Estimated by a model fitted to DFT

With ML-r²SCAN+rVV10, we obtain for cobalt monogermanide (001) [C2/m]/Ta2AlC(0001) [P63/mmc] a work of separation W_sep of 4.56 J m⁻². With ML-r²SCAN+rVV10, we obtain for rhenium(10-10) [P63/mmc]/CaMg2Sb2(0001) [P-3m1] (remark: this method failed a lab check: work of separation) a work of separation W_sep of 1.96 J m⁻². Calculations on cobalt monosilicide (110) [P213]/SnF3(110) [Fm-3m] with ML-r²SCAN+rVV10 (remark: this method failed a lab check: work of separation) yield a work of separation W_sep of 1.59 J m⁻². With ML-r²SCAN+rVV10, we obtain for Fm-3m PaAs(100) on Fd-3m HfW2(100) a work of separation W_sep of 3.14 J m⁻². With ML-r²SCAN+rVV10, we obtain for ditantalum nitride (0001) [P-31m]/copper(100) [Fm-3m] a work of separation W_sep of 4.39 J m⁻². With ML-r²SCAN+rVV10, we obtain for ScNi2(111) [Fd-3m]/RbLaO2(0001) [R-3m] (remark: this method failed a lab check: work of separation) a work of separation W_sep of 0.49 J m⁻². With ML-r²SCAN+rVV10, we obtain for tantalum phosphide (103) [I41md]/rhodium(111) [Fm-3m] a work of separation W_sep of 4.3 J m⁻². Calculations on YPt3(110) [Pm-3m]/lanthanum hexaboride (111) [Pm-3m] with ML-r²SCAN+rVV10 yield a work of separation W_sep of 3.05 J m⁻². Calculations on Co2MnGe(100) [Fm-3m]/barium orthovanadate (01-12) [R-3m] with ML-r²SCAN+rVV10 (remark: this method failed a lab check: work of separation) yield a work of separation W_sep of 1.17 J m⁻². Calculations on lanthanum gallate (100) [Pnma]/molybdenum disulfide (0001) [P63/mmc] with ML-r²SCAN+rVV10 yield a work of separation W_sep of 0.42 J m⁻². Calculations on titanium monosilicide (001) covered by vanadium(110) with ML-r²SCAN+rVV10 (remark: this method has passed no lab check, and failed one on pairs that react) yield a work of separation W_sep of 4.16 J m⁻². With ML-r²SCAN+rVV10, we obtain for cadmium(0001) [P63/mmc]/lanthanum zirconate (110) [Fd-3m] (remark: this method failed a lab check: work of separation) a work of separation W_sep of 0.47 J m⁻². With ML-r²SCAN+rVV10, we obtain for Pnma Cr3C(001) on I4/m Ti5Se4(110) a work of separation W_sep of 2.44 J m⁻². With ML-r²SCAN+rVV10, we obtain for Ge4As2Te7(0001) [R-3m]/CaMg2As2(0001) [P-3m1] a work of separation W_sep of 0.61 J m⁻². With ML-r²SCAN+rVV10, we obtain for zirconium digermanide (001) [Cmcm]/divanadium carbide (110) [Pbcn] a work of separation W_sep of 4.05 J m⁻². Calculations on lanthanum oxybromide (001) covered by yttrium(0001) with ML-r²SCAN+rVV10 (remark: this method failed a lab check: a work of adhesion's change between two substrates) yield a work of separation W_sep of 0.66 J m⁻². With ML-r²SCAN+rVV10, we obtain for rhenium trioxide (110) covered by rhenium(0001) (remark: this method has passed no lab check, and failed one on pairs that react) a work of separation W_sep of 1.56 J m⁻². With ML-r²SCAN+rVV10, we obtain for P63/mcm Ti5Si3(0001) on P63/mmc Os(0001) a work of separation W_sep of 5.24 J m⁻². Calculations on actinium(110) [Fm-3m]/zinc tin phosphide (110) [I-42d] with ML-r²SCAN+rVV10 (remark: this method failed a lab check: work of separation) yield a work of separation W_sep of 2.3 J m⁻². With ML-r²SCAN+rVV10, we obtain for TaNi2(110) [I4/mmm]/gallium oxide (10-11) [R-3c] (remark: this method failed a lab check: work of separation) a work of separation W_sep of 2.88 J m⁻². Calculations on Cu2CdSnTe4(001) [I-42m]/barium calcium tungstate (110) [I4/m] with ML-r²SCAN+rVV10 yield a work of separation W_sep of 0.98 J m⁻². Calculations on silica(100) [P41212]/germanium(111) [Fd-3m] with ML-r²SCAN+rVV10 yield a work of separation W_sep of 2.28 J m⁻². Calculations on indium nitride (11-20) [P63mc]/YCuO2(11-20) [P63/mmc] with ML-r²SCAN+rVV10 yield a work of separation W_sep of 1.5 J m⁻². With ML-r²SCAN+rVV10, we obtain for disilicon dinitride oxide (100) [Cmc21]/CaPdF6(01-12) [R-3] a work of separation W_sep of 2.01 J m⁻².